Estimated by a model fitted to DFT

FeCo(110) [Pm-3m] on a Hf5Si3(10-11) [P63/mcm] substrate by surrogate r²SCAN+rVV10 → work of separation 3.84 J/m²